Output of a DFT surrogate for known or invented materials (not simulated directly)

Ba3Cr2Si6 (Pmmn, #59) was studied in ML-r2SCAN, where its spontaneous magnetization equals 0.003 T.
LiCaVO4 (P1, #1) was studied in ML-r2SCAN, where its r2SCAN Eg w/o SOC equals 4.00 eV.
Zr2Pt6Sn (C2/m, #12) was studied in ML-r2SCAN, where its Debye temperature θD equals 269 K.
Pd3Zn2B (C2/m, #12) was studied in ML-r2SCAN, where its Poisson's ratio ν equals 0.372.
SrPdFe2 (Cmcm, #63) was studied in ML-r2SCAN, where its minimum Drude plasma frequency over polarization directions equals 1.96 eV.
Within ML-r2SCAN+rVV10, La2Mg2Si2Te (R-3m, #166) is found to have a predicted min. direct gap of 0.76 eV.
BiAsO3 (R3m, #160) (absolute temperature 300 K) was studied in ML-r2SCAN, where its τ_median of heat-conducting phonons equals 13.2 ps.
Within ML-r2SCAN, BaSrMg10 (Pmmm, #47) is found to have a D(EF) of 0.585 per eV per atom.
CsHf12Ga3C6Bi6 (P-62m, #189) was studied in ML-r2SCAN+rVV10, where its cohesive energy equals 6.15 eV/atom.
Within ML-r2SCAN, Ru2SAg3 (P4mm, #99) is found to have a bulk modulus B of 121 GPa.
Within ML-r2SCAN, BeGeN2 (Pna21, #33) is found to have a me* (DOS) of 0.38 m0.
P-3m1 PtSe2(0001) on Pm-3m BaSnO3(110), fit 2 was studied in ML-r2SCAN+rVV10, where its shortest interatomic distance across the interface equals 2.69 Å.
AcBSe3 (Pna21, #33) was studied in ML-r2SCAN, where its ε_ion equals 7.6.
Cu6As3SeN2 (P1) was studied in ML-r2SCAN+rVV10, where its absorptive part of the interband relative permittivity at 3 eV equals 9.1.
Within ML-r2SCAN shifted to the HSE06 gap+SOC, Ag2GeI6 (P-31m, #162) is found to have a refractive index for 589 nm light polarised parallel to the c-axis of 2.45.
Within ML-r2SCAN+rVV10 shifted to the HSE06 gap, W(VO4)2 (P-3m1, #164) is found to have an optical anisotropy Δn in the long-wavelength limit of 0.069.
Within ML-r2SCAN, PuSb3 (R-3m, #166) is found to have a ΔEf with SOC of -0.50 eV/atom.
Within ML-r2SCAN+rVV10, InNbTe2S2 (C222, #21) (absolute temperature 300 K) is found to have a percentage contribution of tunneling to thermal conductivity of 1.4.
BaSrCu2S3 (P21) was studied in ML-r2SCAN, where its me* (DOS) equals 0.72 m0.
LuWN3 (C2/c, #15) was studied in ML-r2SCAN, where its index of refraction equals 2.57.
Sr2BiFeO6 (P21/m, #11) was studied in ML-r2SCAN+U shifted to the HSE06 gap, where its static refractive index n(0) equals 2.29.
Within ML-r2SCAN and r2SCAN+rVV10, K16As21P3 (Fmmm, #69) is found to have a reflectance in the transparent region below the gap of 0.158.
NaCr3S5 (C2/m, #12) (absolute temperature 300 K) was studied in ML-r2SCAN, where its phonon frequency at which cumulative κ_lat reaches 50% of the total equals 87.6 1/cm.
Y2Hf2Ge6Rh7 (P2/m, #10) was studied in ML-r2SCAN, where its universal anisotropy factor AU equals 0.167.